tetragonal Ta4BeGe in P4/mcc, No. 124 by ML-r²SCAN -> shear modulus 136 GPa
trigonal CaLaAlH2 in P-3m1, No. 164 by ML-r²SCAN+rVV10 -> shear modulus 29.3 GPa
orthorhombic Sr4HfMnMoRu in Cmm2, No. 35 by ML-GGA-PBEsol -> shear modulus 13.6 GPa
monoclinic Rb2Sb2OF10 in C2/m, No. 12 by ML-r²SCAN -> shear modulus 9.2 GPa